Surrogate-model predictions

Task: estimate the ML-predicted HSE06 result for diffusing Mn interstitials carrying total charge +2 in CdTe (F-43m) (zinc-blende).
Answer: migration barrier 0.53 eV

Task: estimate the ML-predicted HSE06 result for Cd on Sc's site next to Fe on Sc's site in bixbyite Sc2O3 (remark: shallow levels aren't counted).
Answer: transition level above valence band (-1/-2) 3.53 eV

Q: What does ML-r2SCAN give for Nb on the N site paired with a N vacancy in rock-salt ZrN?
A: The energy barrier for diffusion (excluding formation) is 4.01 eV.

Task: estimate the ML-estimated HSE06 result for a complex of substitutional boron on the aluminum sublattice and a F_i interstitial in theta-Al2O3.
Answer: fixed-charge binding energy (q = 0) 0.69 eV

Q: What does estimated HSE06 give for In on Hf's site next to interstitial N in monoclinic HfO2 (P21/c) (remark: shallow levels aren't counted)?
A: The location of ε(0/-2) above the valence band edge is 2.89 eV.

Task: estimate the ML-predicted r2SCAN result for the +1 state of Cu on B moving with a neighbouring V_B in BAs (F-43m) (zinc-blende).
Answer: energy barrier for diffusion (excluding formation) 3.04 eV

Q: What does estimated HSE06 give for Ag on Si's site next to interstitial F in diamond cubic Si?
A: The binding energy (positive if they attract) (between neutral defects) is 1.47 eV.

Q: What does ML-estimated HSE06 give for the Be_Ga-N_i pair in CuAu-I ordered InGaAs2 (an ordered alloy)?
A: The complex binding energy with E_F at the conduction band's bottom is 0.46 eV.

Q: What does estimated HSE06 give for Ag on C's site next to a vacancy of C in diamond?
A: The charge-conserving binding energy for Ag_C(-2) + v_C(-1) → Ag_C–v_C(-3) is 7.38 eV.

Q: What does ML-predicted HSE06 give for the Be-on-In substitution next to a single Ga atom replacing In in c-In2O3 (remark: shallow levels aren't counted)?
A: The transition level above valence band (+1/0) is 0.96 eV.

Task: estimate the ML-HSE06 result for the Be_C-Bi_Si pair in 4H-SiC (P63mc) (remark: shallow levels aren't counted).
Answer: ε(+1/0) above the valence band maximum 0.62 eV

Q: What does ML-estimated r2SCAN give for N migration by the interstitial mechanism in GeO2 (P42/mnm) (rutile, charge -3)?
A: The long-range migration barrier is 1.69 eV.

Q: What does ML-estimated HSE06 give for a nearest-neighbor pair of a copper atom at an interstitial site and tellurium at an oxygen site in hafnon, HfSiO4?
A: The Fermi-level-dependent binding energy at the valence band's top is -2.42 eV.

Task: estimate the surrogate HSE06 result for C on O's site next to interstitial Li in Cu2O (Pn-3m).
Answer: complex binding energy, C_O(-1) + Li_i(+1) → C_O–Li_i(0) 0.94 eV

Q: What does surrogate HSE06 give for the Ba_Si-K_i complex in sinoite (Si2N2O)?
A: The binding energy for all-neutral constituents is 5.57 eV.

Q: What does ML-HSE06 give for one Y atom in place of a host In atom with the Sr_In substitutional defect as its nearest neighbour in zinc-blende InP (F-43m)?
A: The binding energy at E_F = the conduction band's bottom is -0.03 eV.

Q: What does ML-HSE06 give for the Al_Ga-H_i pair in zinc-blende GaAs (F-43m) (remark: shallow levels aren't counted)?
A: The ε(+1/-1) above the valence band maximum is 0.83 eV.

Q: What does ML-HSE06 give for Fe replacing a Ga atom beside B replacing a Ga atom in β-Ga2O3?
A: The binding energy evaluated at the host's own trapped hole's level is -0.01 eV.

Q: What does ML-estimated HSE06 give for Al at a site normally held by Si as a nearest neighbour of the Sb-on-Si substitution in SiGe, ordered as zinc blende (the real alloy is random)?
A: The binding energy (positive if they attract) (between neutral defects) is 1.36 eV.

Task: estimate the ML-HSE06 result for P at a site normally held by O as a nearest neighbour of Y substituting for La in hexagonal La2O3.
Answer: binding energy (attraction positive) for P_O(+1) + Y_La(0) → P_O–Y_La(+1) 0.46 eV

Q: What does ML-predicted HSE06 give for Se substituting for N as a nearest neighbour of N at an interstitial site in β-Si3N4 (remark: shallow levels aren't counted)?
A: The ε(+1/0) − E_V is 1.18 eV.

Q: What does ML-HSE06 give for interstitial H next to interstitial N in rutile SnO2?
A: The binding energy, neutral complex from neutral partners is 2.06 eV.

Q: What does ML-estimated HSE06 give for a complex of the Al vacancy and a N interstitial in w-AlN?
A: The binding energy of the neutral pair is 4.38 eV.

Task: estimate the surrogate r2SCAN result for Sb migration by the vacancy mechanism in Ru (P63/mmc) (hcp, on Ru's site, paired with a vacancy of Ru).
Answer: hopping barrier for long-range diffusion 2.48 eV